Output of a DFT surrogate (not calculations)

Lu6Zr13Co2Pd2Rh6 (space group P-62m, No. 189)
functional: ML-DFT-r2SCAN
single-crystal elastic constant C12: 93 GPa

Ni4Au2Si7 (space group C2/m, No. 12)
functional: ML-DFT-r2SCAN
single-crystal elastic constant C12: 117 GPa

Mn5Ga2B2 (space group Cmce, No. 64)
functional: ML-DFT-r2SCAN
single-crystal elastic constant C12: 62 GPa

Sm2HgO4 (space group C2/m, No. 12)
functional: ML-DFT-r2SCAN
single-crystal elastic constant C12: 79 GPa

Sr6ScAl(GaO3)6 (space group R-3, No. 148)
functional: ML-DFT-r2SCAN
single-crystal elastic constant C12: 68 GPa

CsCl-type ErCd
functional: ML-DFT-r2SCAN
single-crystal elastic constant C12: 55 GPa

Y2IrPd (space group P4/mmm)
functional: ML-DFT-r2SCAN
single-crystal elastic constant C12: 88 GPa

V5ZnRu4 (space group P4/mmm, No. 123)
functional: ML-DFT-r2SCAN
single-crystal elastic constant C12: 149 GPa

Nb4GeC2S (space group P-6m2)
functional: ML-DFT-r2SCAN
single-crystal elastic constant C12: 117 GPa

Cr2O2(BO3) (space group C2/c)
functional: ML-r2SCAN+U
single-crystal elastic constant C12: 124 GPa

BaSn(PO4)2 (space group C2/c, No. 15)
functional: ML-DFT-r2SCAN
single-crystal elastic constant C12: 33 GPa

BaAlZn3Si2SnAs2 (space group C2/c, No. 15)
functional: ML-DFT-r2SCAN
single-crystal elastic constant C12: 38 GPa

Ti2NiIn4Ge2 (space group I4/mmm, No. 139)
functional: ML-DFT-r2SCAN
single-crystal elastic constant C12: 64 GPa

Mg3Sn7 (space group C2/m, No. 12)
functional: ML-DFT-r2SCAN
single-crystal elastic constant C12: 43 GPa

Li2In2S (space group Pm, No. 6)
functional: ML-r2SCAN+rVV10
single-crystal elastic constant C12: 22 GPa

TiAl3In2C2 (space group C2/m, No. 12)
functional: ML-DFT-r2SCAN
single-crystal elastic constant C12: 57 GPa